Neural-network predictions (not first-principles results):

Within ML-r²SCAN, KRbYP₅O₁₅ (Cm) is found to have a m_e* of 0.55 m_0.